Surrogate-model predictions

{"formula": "SiGe (110) (F-43m) on a BaTiO3 (100) (P4mm) substrate", "xc": "ML-estimated r2SCAN+rVV10", "ideal work of separation [J/m²]": 1.07}
{"formula": "V3Sn (100) (Pm-3n) on a KYS2 (0001) (R-3m) substrate", "xc": "ML-estimated r2SCAN+rVV10", "remark": "this method failed a lab check: work of separation", "ideal work of separation [J/m²]": 0.29}
{"formula": "MoTe2 (0001) (P63/mmc) on a CuScO2 (11-22) (P63/mmc) substrate", "xc": "ML-estimated r2SCAN+rVV10", "ideal work of separation [J/m²]": 0.45}
{"formula": "GaF3 (01-12) (R-3c) on a K3AuO (110) (Pm-3m) substrate", "xc": "ML-estimated r2SCAN+rVV10", "ideal work of separation [J/m²]": 0.76}
{"formula": "Pm-3m BaNbO3(110) on P4/mmm FePt(101)", "xc": "ML-estimated r2SCAN+rVV10", "ideal work of separation [J/m²]": 1.32}
{"formula": "BeTe (100) (F-43m) on a NaCl (100) (Fm-3m) substrate", "xc": "ML-estimated r2SCAN+rVV10", "ideal work of separation [J/m²]": 0.49}
{"formula": "Im-3m K(110) on I4/mcm CuAl2(110)", "xc": "ML-estimated r2SCAN+rVV10", "ideal work of separation [J/m²]": 1.13}
{"formula": "CaF2 (110) covered by Sb (0001)", "xc": "ML-estimated r2SCAN+rVV10", "remark": "this method failed a lab check: a work of adhesion's change between two substrates", "ideal work of separation [J/m²]": 0.26}
{"formula": "SrMg2Sb2 (0001) (P-3m1) on a ThO2 (111) (Fm-3m) substrate", "xc": "ML-estimated r2SCAN+rVV10", "ideal work of separation [J/m²]": 0.85}
{"formula": "WN (10-10) (P-6m2) on a Pd4S (110) (P-421c) substrate", "xc": "ML-estimated r2SCAN+rVV10", "ideal work of separation [J/m²]": 2}
{"formula": "Co (111) (Fm-3m) on a ZrSi (010) (Cmcm) substrate", "xc": "ML-estimated r2SCAN+rVV10", "ideal work of separation [J/m²]": 3.84}
{"formula": "CoSn2 (110) (I4/mcm) on a Mo (110) (Im-3m) substrate", "xc": "ML-estimated r2SCAN+rVV10", "ideal work of separation [J/m²]": 3.39}
{"formula": "PrMg (100) (Pm-3m) on a CaMg2Bi2 (0001) (P-3m1) substrate", "xc": "ML-estimated r2SCAN+rVV10", "remark": "this method failed a lab check: work of separation", "ideal work of separation [J/m²]": 1.32}
{"formula": "P42/mnm MoO2(101) on Pm-3m HoRh(110)", "xc": "ML-estimated r2SCAN+rVV10", "ideal work of separation [J/m²]": 2.94}
{"formula": "Th (110) (Fm-3m) on a LiZn (110) (Fd-3m) substrate", "xc": "ML-estimated r2SCAN+rVV10", "ideal work of separation [J/m²]": 1.75}
{"formula": "TiGe2 (111) (Fddd) on a C (110) (Fd-3m) substrate", "xc": "ML-estimated r2SCAN+rVV10", "remark": "this method failed a lab check: work of separation", "ideal work of separation [J/m²]": 3.04}
{"formula": "Y5Si3 (10-10) (P63/mcm) on a Mo3B2 (110) (P4/mbm) substrate", "xc": "ML-estimated r2SCAN+rVV10", "ideal work of separation [J/m²]": 4.42}
{"formula": "WSe2 (0001) (P63/mmc) on a GaAsO4 (0001) (P3121) substrate", "xc": "ML-estimated r2SCAN+rVV10", "ideal work of separation [J/m²]": 0.39}
{"formula": "NdMg2 (100) (Fd-3m) on a TiN (100) (Fm-3m) substrate", "xc": "ML-estimated r2SCAN+rVV10", "ideal work of separation [J/m²]": 1.67}
{"formula": "TaSi2 (0001) (P6422) on a TbMg (111) (Pm-3m) substrate", "xc": "ML-estimated r2SCAN+rVV10", "ideal work of separation [J/m²]": 2.69}
{"formula": "LaTe (100) (Fm-3m) on a BaNb7O9 (001) (P4/mmm) substrate", "xc": "ML-estimated r2SCAN+rVV10", "ideal work of separation [J/m²]": 1.2}
{"formula": "Sc5Ge3 (0001) (P63/mcm) on a Ta3AlC2 (0001) (P63/mmc) substrate", "xc": "ML-estimated r2SCAN+rVV10", "ideal work of separation [J/m²]": 3.65}
{"formula": "Cu3Ge (100) (Pmmn) on a NaInSe2 (11-20) (R-3m) substrate", "xc": "ML-estimated r2SCAN+rVV10", "remark": "this method failed a lab check: work of separation", "ideal work of separation [J/m²]": 0.92}
{"formula": "Pd(111) on Ga2O3(11−20) (corundum structure)", "xc": "ML-estimated r2SCAN+rVV10", "remark": "this method failed a lab check: a work of adhesion's change between two substrates", "ideal work of separation [J/m²]": 1.49}